Estimates, from a fitted model

# ML-estimated band gap [electron-volts]; ML-estimated hardness [GPa]; ML-estimated coefficient of thermal conductivity [W/mK]; ML-estimated dielectric constant; ML-estimated enthalpy of formation ΔH_f [eV per atom]
GaAs0.7Pt0.3, 0.90 5.2 7.4 17.6 -0.47
Au3Cl0.3F7.7, 2.17 1.8 1.2 5.00 -1.0
EuMgGeSe4, 2.12 2.2 1.1 11.2 -1.3
B6As0.38P0.62, 3.32 29 49 7.7 -0.31
BaLi2SnO4 (barium lithium tin oxide), 4.31 4.7 2.9 10.9 -2.4
Mg4Ge2O9, 6.10 9 7.9 7.5 -2.7
KMn0.15Hg0.85F3, 3.38 1.3 1.3 9.8 -2.3
EuGeSe3, 1.74 2.1 1.1 11.8 -1.2
Cs2Sn1.8Ni0.2Br3I3, 1.44 0.56 0.30 19.1 -1.2
Ca2ZrTi2PbO9, 3.48 5.9 1.6 241 -3.2
Ni2N0.8As0.2Br, 1.40 3.6 7.6 10.1 -0.27
InSn2Sb3Se8, 0.88 1.0 0.61 82 -0.39
TiZnCu2S4 (titanium zinc copper sulfide), 1.74 3.6 2.4 10.1 -0.9
HgSc2S4 (mercury scandium sulfide), 1.68 2.7 2.1 17.4 -1.6
BaCa2Nd2SiSe8, 2.32 3.0 0.67 15.2 -1.9
SrCsDyTe3 (strontium cesium dysprosium telluride) (Cmcm), 2.23 1.3 0.9 11.0 -1.7